Output of a DFT surrogate for real and hypothetical materials (not calculations):

ML-r2SCAN run on Sc4 Ta3 (P4/nmm, No. 129), (001) facet finished: E_ads(F) from r2SCAN = -3.0 eV